Estimates, from a fitted model

Columns: ML-estimated enthalpy of formation [eV atom⁻¹]; ML-estimated thermal conductivity [W m⁻¹ K⁻¹]
HfSb -0.73, 13
Mo1.1Pt2.9 -0.23, 30
Ba2FeSeBr5 -1.84, 0.70
ordered Rb1.5Na0.5Se -1.28, 1.1
BeSeO4 -1.54, 11
CFeNbO7Y -2.54, 1.9
ClO3 -0.12, 2.2
La4Nb2SO10 -3.44, 1.8
La2FeN3 -1.26, 4.3
SrTa2V4O16 -2.70, 2.5
HfHg3 -0.14, 23
Sn0.93Al0.07O2 -2.04, 43
IrSO5 -1.10, 6.1
Ho4Ag3Br3O12 -1.85, 1.3
Sr2SnBr6 -1.85, 0.48
EuI3 -1.50, 1.0
TcSn2 -0.07, 12
Ta5Nb -0.03, 52
Cu2KNdCl6 (Fm-3m) -1.83, 0.44
cubic LaCo2 (Fd-3m) -0.11, 12
MgCu -0.10, 200
Au10Zr7 -0.59, 15
TiSn -0.43, 4.4
AlB3S6 -0.68, 4.0
SrFeNi4 -0.08, 19
HfNb2 -0.05, 17
Nd3HgAs9O28 -1.94, 2.7
Cu15Ge4 -0.03, 54
CsMn3CoO8 -1.88, 3.4
Rb2PtSe2 -1.01, 1.3
Te3Ga -0.28, 1.1
HfTe -0.80, 5.0